Surrogate-model predictions

ML-r2SCAN+rVV10 run on MAX-phase Zr2InN(0001) deposited on oP10-CrB4(001) finished: work of separation = 4.7 J/m²